Estimates for ideal, clean interfaces

## monoclinic BaBiO3(10-1) with an orthorhombic Rh2S3(010) overlayer
estimated r2SCAN+rVV10 results
work of separation W_sep: 1.22 J/m^2

## tetragonal Zr5Te4(100) with a hexagonal Hf5Si3(10-10) overlayer
estimated r2SCAN+rVV10 results
work of separation W_sep: 1.76 J/m^2

## cubic CuBr(100) with a monoclinic Cu6Sn5(110) overlayer
estimated r2SCAN+rVV10 results
remark: this method failed a lab check: work of separation
work of separation W_sep: 0.9 J/m^2

## orthorhombic HfTe5(010) with a cubic HoHg(100) overlayer
estimated r2SCAN+rVV10 results
work of separation W_sep: 2.34 J/m^2

## orthorhombic Bi2S3(100) with a cubic KMgF3(110) overlayer
estimated r2SCAN+rVV10 results
work of separation W_sep: 0.45 J/m^2

## tetragonal BaWO4(112) with a hexagonal NiSb(10-10) overlayer
estimated r2SCAN+rVV10 results
remark: this method failed a lab check: work of separation
work of separation W_sep: 0.32 J/m^2

## Ce(001) on Ta3N5(110) (pseudobrookite structure)
estimated r2SCAN+rVV10 results
remark: this method failed its lab check
work of separation W_sep: 2.47 J/m^2

## F-43m CdS(110) on Fm-3m MgO(100)
estimated r2SCAN+rVV10 results
work of separation W_sep: 0.43 J/m^2

## orthorhombic NiGe(001) with a cubic ZrRu(110) overlayer
estimated r2SCAN+rVV10 results
work of separation W_sep: 3.54 J/m^2

## Zr-terminated ZrB2(0001)–Y(0001) interface
estimated r2SCAN+rVV10 results
remark: this method has passed no lab check, and failed one on pairs that react
work of separation W_sep: 2.95 J/m^2

## NbB(111)–Al3Sc(111) interface
estimated r2SCAN+rVV10 results
remark: this method has passed no lab check, and failed one on pairs that react
work of separation W_sep: 3.3 J/m^2

## triclinic HfZrO4(101) [baddeleyite (-101)] with a tetragonal NbP(001) overlayer
estimated r2SCAN+rVV10 results
remark: this method failed a lab check: work of separation
work of separation W_sep: 2.45 J/m^2

## Pm-3m ErMg(110) on P42/mnm CrO2(110)
estimated r2SCAN+rVV10 results
work of separation W_sep: 4.6 J/m^2

## hexagonal YSi2(11-20) with a hexagonal RhTe(10-10) overlayer
estimated r2SCAN+rVV10 results
work of separation W_sep: 1.32 J/m^2

## cubic C(111) with a tetragonal CuMnAs(100) overlayer
estimated r2SCAN+rVV10 results
remark: this method failed a lab check: work of separation
work of separation W_sep: 3.69 J/m^2

## rhombohedral Ti5Al2C3(0001) with a hexagonal Ti5Si3(10-10) overlayer
estimated r2SCAN+rVV10 results
work of separation W_sep: 4.34 J/m^2

## tetragonal AlGaAs2(100) [zincblende (110)] with a cubic CaO(100) overlayer
estimated r2SCAN+rVV10 results
work of separation W_sep: 0.8 J/m^2

## orthorhombic HfSi2(001) with an orthorhombic TaB(111) overlayer
estimated r2SCAN+rVV10 results
work of separation W_sep: 3.83 J/m^2

## cubic TiC(100) with an orthorhombic ZrGe2(001) overlayer
estimated r2SCAN+rVV10 results
work of separation W_sep: 2.21 J/m^2

## tetragonal NbIr(110) with an orthorhombic ZrSi(010) overlayer
estimated r2SCAN+rVV10 results
work of separation W_sep: 4.07 J/m^2

## P63/mmc Os(10-10) on Pnma YCuS2(100)
estimated r2SCAN+rVV10 results
remark: this method failed a lab check: work of separation
work of separation W_sep: 1.78 J/m^2

## monoclinic Cu6Sn5(100) with a trigonal Ta2C(01-11) overlayer
estimated r2SCAN+rVV10 results
work of separation W_sep: 2.64 J/m^2

## I4/mcm Ni2B(110) on I4/mcm Hf2Si(211)
estimated r2SCAN+rVV10 results
work of separation W_sep: 4.58 J/m^2

## Ti-terminated Ti3SiC2(0001)–Be(0001) interface
estimated r2SCAN+rVV10 results
remark: this method has passed no lab check, and failed one on pairs that react
work of separation W_sep: 4.3 J/m^2

## monoclinic Pd7Se2(001) with a cubic MgAu(110) overlayer
estimated r2SCAN+rVV10 results
work of separation W_sep: 2.29 J/m^2

## tetragonal PbTiO3(100) with a tetragonal CuMnAs(100) overlayer
estimated r2SCAN+rVV10 results
remark: this method failed a lab check: work of separation
work of separation W_sep: 1.34 J/m^2

## hexagonal Ti2GaC(0001) with a cubic Ti3InN(100) overlayer
estimated r2SCAN+rVV10 results
work of separation W_sep: 3.64 J/m^2

## cubic LaBi(100) with a tetragonal NbIr(100) overlayer
estimated r2SCAN+rVV10 results
work of separation W_sep: 2.55 J/m^2

## hexagonal LiPd(0001) with a cubic ScRh3(111) overlayer
estimated r2SCAN+rVV10 results
work of separation W_sep: 3.41 J/m^2

## Mo-terminated Mo2B(001)–Bi(0001) interface
estimated r2SCAN+rVV10 results
remark: this method has passed no lab check, and failed one on pairs that react
work of separation W_sep: 2.35 J/m^2

## hexagonal TlInS2(0001) with an orthorhombic NiSi(011) overlayer
estimated r2SCAN+rVV10 results
remark: this method failed a lab check: work of separation
work of separation W_sep: 0.51 J/m^2

## hexagonal SrIn2P2(0001) with a cubic PaAs(100) overlayer
estimated r2SCAN+rVV10 results
remark: this method failed a lab check: work of separation
work of separation W_sep: 1.49 J/m^2